Machine-learning estimates, not calculations

## InGaZnO4 [P2/m, #10], V_Ga–Lu_In center, an ordered alloy
ML-predicted HSE06 results
association energy (energy cost of separating the pair) for Lu_In× + V_Ga′′ -> (Lu_In–V_Ga)′′: 0.15 eV

## o-HfO2 [Pca21, #29], Se_O–N_O center
surrogate HSE06 results
association energy (energy cost of separating the pair) for N_O′ + Se_O′′ -> (N_O–Se_O)′′′: 0 eV

## wurtzite GaN [P63mc], Li on Ga's site next to interstitial K
ML-estimated HSE06 results
association energy (energy cost of separating the pair) for neutral defects: 3.82 eV

## monoclinic ZrO2, La_Zr–In_Zr center
ML-HSE06 results
association energy (energy cost of separating the pair) for Fermi level at the host's own trapped hole's level: 0.98 eV